Estimates, from a fitted model

For each compound: ML-estimated modulus of elasticity [GPa]; ML-estimated bulk modulus K [GPa]; ML-estimated shear modulus [GPa]
B2Pt2Si (Cmmm, No. 65) 185 219 69
Ni0.56Nb0.44N2 276 190 111
Sr3Al2Ge3O12 202 141 81
Si0.97Ge0.03C0.98 (Fm-3m, No. 225) 431 212 187
Ta0.96Zr0.04C0.994 509 341 220
Ti5.061Si1.6492Ge0.7068Al0.583 214 130 84
VAlCu2 153 136 58
Ti2Ag6S3O16 52 66 19.6
Ta0.23Mn2.77 208 141 86
Zr0.08Ti0.92B1.97 561 248 255
Co7Fe6 222 186 86
Mn1.38Nb1.62 222 172 85
Nb0.97Ti0.03B1.97 (P6/mmm, No. 191) 541 296 221
CuSnC4N4 16.6 30.6 6.2
V2.47Mn0.53 146 167 58
Nd0.99Ca0.01 39.8 32.3 15.5